Properties predicted by machine learning for real and hypothetical materials (not calculations)

[ML-DFT (r2SCAN)] orthorhombic Ca₃ZnGa₂ (011) surface in Cmmm: WF = 3.02 eV
[an ML model of a dielectric-dependent hybrid with spin–orbit coupling] β-Al₀.₂₅In₀.₂₅Ga₁.₅O₃–β-Al₁.₂₅Ga₀.₇₅O₃ heterointerface, (001) orientation, at the in-plane lattice constant of β-AlIn₀.₅Ga₀.₅O₃ (remark: this method failed a lab check): conduction band discontinuity ΔE_c (positive if higher in β-Al₁.₂₅Ga₀.₇₅O₃) = 1.02 eV
[ML-DFT (r2SCAN)] amorphous SiO₂/HfO₂ gate stack with 50% La–50% Ra oxide dipole layer (remark: a learned potential made the glass; this method failed a lab check; the HfO2 is largely crystalline): change in threshold voltage = -0.917 V
[ML-r2SCAN with HSE06 band edges] tetragonal Li₈N₂Te in I4₁md, substitutional antimony on the tellurium site (remark: further charges may be stable): acceptor ionization energy (0/-) = 0.98 eV
[ML-DFT (r2SCAN)] CrMnIr6 in P-6m2: B_0 = 307 GPa
[ML-r2SCAN+rVV10 with HSE06 band edges] R-3m Bi2Te2Se(0001) on R-3m Bi2Te3(0001): valence band discontinuity ΔE_v (positive if higher in Bi₂Te₂Se) = 0.00 eV
[ML-r2SCAN with HSE06 band edges] interface between Zr₃Si₂ and InGaAs₂ (110) (remark: this method failed a lab check): n-type barrier height = -0.11 eV
[an ML model of the study of a defect (r2SCAN, against HSE06's band edges)] rhombohedral CaY₂SnO₆ in R3̄, substitutional copper on the calcium site (remark: further charges may be stable): energy of formation of the defect with the Fermi energy at the gap centre, in the growth limit that favours it = 0.61 eV
[an ML model of the study of a defect (r2SCAN, against HSE06's band edges)] trigonal GeSiO₄ in P3₁21, substitutional lithium on the germanium site (remark: further charges may be stable): energy of formation of the defect with the Fermi energy at the gap centre, in the growth limit that favours it = 4.22 eV
[ML-DFT (r2SCAN)] interface between WSi₂ and AlP (110): interface energy per unit area = 2.02 J/m^2
[ML-HSE06 with spin–orbit coupling] AlP₀.₇₅Sb₀.₂₅–In₀.₀₆₂₅Al₀.₁₈₇₅Ga₀.₇₅P heterointerface, (001) orientation, at the in-plane lattice constant of GaAs (remark: this method failed a lab check): valence band discontinuity ΔE_v (positive if higher in AlP₀.₇₅Sb₀.₂₅) = 0.10 eV
[ML-DFT (r2SCAN)] orthorhombic Hf₂Mn₃Zn₃Cu₁₄Pd₄ in Pmmm: plasma frequency = 3.44 eV